Rough figures, taken from calculations and perturbed at random

approximate r2SCAN run on ZnO in P63mc, interstitial boron diffusion, wurtzite, charge +3 finished: migration barrier (within the (0 0 1) plane) = 0.97 eV
approximate r2SCAN run on bixbyite Y2O3, +2 state of Mg in interstitial configuration finished: long-range migration barrier (in all three dimensions) = 1.27 eV
approximate r2SCAN run on GaAs in F-43m, Br migration by the interstitial mechanism, zinc-blende, charge +1 finished: rate-limiting migration barrier (in all three dimensions) = 1.27 eV
approximate HSE06 run on HfSiO4 in I41/amd, In_int in the +1 charge state, zircon-type finished: hopping barrier for long-range diffusion (along [0 0 1]) = 0.2 eV